A fitted model's guesses for materials that may not exist

amorphous In–As–Te–Se (8 at.% In, 26 at.% As, 40 at.% Te and 26 at.% Se) by ML-r²SCAN with HSE06's shift (remark: a learned potential made the glass; this method failed a lab check) -> estimated Tauc bandgap Eg 0.9 eV
ScZn2NaTe4(102) surface (space group I-42m) by ML-r²SCAN+rVV10 -> ionization potential 5.4 eV
MgCdSn2As4 (space group I-4), interstitial Br by an ML model of the study of a defect (r²SCAN+rVV10, against HSE06's band edges) (remark: further charges may be stable) -> defect formation energy E_f (EF at midgap, most favorable chemical potentials) 2.8 eV
LaAlxLu1−xO3 (x = 0.25)/AgTaO3 heterostructure on SrTiO3(001) by an ML model of a dielectric-dependent hybrid + SOC (remark: this method failed a lab check) -> valence band step from AgTaO3 to LaAl0.25Lu0.75O3 -0.1 eV
BaAc2Sc2O7 (space group P42/mnm) by ML-DFT (r2SCAN) -> hole effective mass 3.1 m₀
amorphous Ge–Si–Te (24 at.% Ge, 32 at.% Si and 44 at.% Te) by ML-hybrid DFT (HSE06) (remark: a learned potential made the glass) -> estimated Eg excluding tail states 1.5 eV
Pd (space group Fm-3m), dilute V solute by ML-DFT (r2SCAN) -> dissolution energy from the elemental solute -1.5 eV
Li4NiCd4O12 (space group C2/m), (010) surface by an ML model of the study of adsorption in HSE06 (starting from r²SCAN's structures) -> Ead of H using HSE06 -2.3 eV
Ti2ScO2(110) surface (space group Immm) by ML-DFT (r2SCAN) -> energy of hydrogen adsorption with the regularized-restored SCAN (r²SCAN) functional -1.0 eV
CaMn2Te4 (space group Cmmm), (221) surface by an ML model of the study of adsorption in HSE06+D4 (starting from r²SCAN's structures) -> oxygen adsorption energy E_ads at the HSE06-D4 level 1.0 eV
GaRhFeV (space group F-43m) by ML-DFT (r2SCAN) (remark: without LO-TO splitting) -> highest optical phonon frequency at Γ 252 cm-1
Sn3Sc8Te2Se11 (space group C2/c) by ML-DFT (r2SCAN) -> resistivity ρ at 300 K 83 μΩ-cm
Se in Rh at 400 K by ML-DFT (r2SCAN) -> Gibbs free energy of grain boundary segregation -1.2 eV
Ti2NiS(130) surface (space group Cmcm) by ML-RPBE -> OH adsorption energy using the revised PBE functional of Hammer, Hansen and Nørskov -1.4 eV
R-3m Bi2Te3(0001) on P42/n Ag4SiSe4(101) by ML-r²SCAN+rVV10 with HSE06 band edges -> valence band step from Ag4SiSe4 to Bi2Te3 -0.2 eV
amorphous SiO2/HfO2 with an oxide layer of 75% Mo and 25% W by ML-DFT (r2SCAN) (remark: a learned potential made the glass; this method failed a lab check; the HfO2 is largely crystalline) -> ΔVt -0.22 V
BeCa2P2 (space group Cmc2_1), phosphorus-site vacancy (VP) by ML-r²SCAN with HSE06 band edges (remark: further charges may be stable) -> (+/0) thermodynamic transition level above the valence band edge 1.4 eV
K3SbOS3(10-2) surface (space group P2_1) by ML-DFT (r2SCAN) -> E_surf 0.2 J/m2
Fe2SbAs3 (space group Pm), (001) surface by ML-DFT (r2SCAN) -> E_vac − EF 4.8 eV
Fe(C4H4N2)(SCN) (space group P2_1), hydrogen-site vacancy (VH) by ML-hybrid DFT (HSE06) (remark: further charges may be stable) -> (0/-) thermodynamic transition level above the valence band edge 2.4 eV
P21/c Pt5Se4(001) on P-4m2 InGaSb2(100) [zincblende (110)] by ML-r²SCAN+rVV10 with HSE06 band edges (remark: this method failed a lab check) -> ΦBn 0.1 eV
Nd3InN (space group Pm-3m), (210) surface by ML-DFT (r2SCAN) -> E_vac − EF 2.8 eV
P4/nmm HfSiS(001) on R-3m KLaS2(10-14) by ML-r²SCAN+rVV10 with HSE06 band edges (remark: this method failed a lab check) -> ΦBn 2.5 eV
LaY3Ge (space group R-3), (0001) surface by ML-DFT (r2SCAN) -> E_surf 0.9 J/m2